Note: every value here is a machine-learned estimate of the named method's result; none was calculated or measured. Some random noise has been added.

At the surrogate r2SCAN level, the relaxed interfacial work of separation for Ta(110) on wurtzite-type BeO(11-20) with 9.0e14 P atoms per square centimetre between them (remark: not checked against measurements) is 0.33 J/m2.
The relaxed separation work (lower of the values for leaving the impurity on the film or on the substrate) for Ir(111) on spinel-type ZnGa2O4(001) with a sheet density of 1.2e15 Cl atoms per cm² between them (remark: this method failed a lab check: a work of adhesion's change between two substrates), according to surrogate r2SCAN+rVV10, is 0.6 J/m2.
What does surrogate r2SCAN+rVV10 give for the relaxed separation work of the Ni(111)-on-ZrN(110) (rock salt structure) interface carrying 11.3 Zr atoms per square nanometre (remark: this method has passed no lab check, and failed one on pairs that react)? 4.1 J/m2.
The interfacial work of separation that surrogate r2SCAN+rVV10 assigns to TiN(001)/LaAlO3(11-20) (rhombohedral perovskite structure) with F at an areal density of 6.2 nm^-2 between film and substrate (remark: this method failed a lab check: a work of adhesion's change between two substrates) is 1.6 J/m2.
Going by surrogate r2SCAN+rVV10, the relaxed work of separation for the Rh(001)/rutile-type IrO2(100) interface after the addition of O impurities at 1.3e15 cm⁻² (remark: this method has passed no lab check, and failed one on pairs that react) should be about 2.2 J/m².
Modelling a layer of Al(111) on a substrate of B-ended aluminium diboride-type AlB2(0001) with an amount of Cr equivalent to 0.85 ML sandwiched between them (remark: not checked against measurements) with surrogate r2SCAN, one finds that the relaxed work of adhesion is 3.83 J/m2.
For W(110) on TiC(001) (rock salt structure) with C at a dose of 9.5e14 cm^-2 where the two meet (remark: this method has passed no lab check, and failed one on pairs that react), the relaxed separation work at the surrogate r2SCAN+rVV10 level of theory is 3.8 J/m2.
Question: For a film of In(101) on scheelite-type BaWO4(001) with S at a coverage of 1.20 ML at the interface (remark: not checked against measurements), what is the work of separation after relaxation in surrogate r2SCAN? Answer: 0.0 J/m2.
Using surrogate r2SCAN+rVV10, we find that the relaxed separation work for the Cr(110)/Ta2C(0001) (anti-CdI2 structure) stack with C at a coverage of 1/4 ML between the layers (remark: this method has passed no lab check, and failed one on pairs that react) is 5.5 J/m2.
